formula & symmetry & theory & static k value \\
\hline
langasite-type CTAS & - & ML-DFT (r2SCAN) & 16.2 \\
TaHgMo2O9 & P-1 & ML-DFT (r2SCAN) & 16.2 \\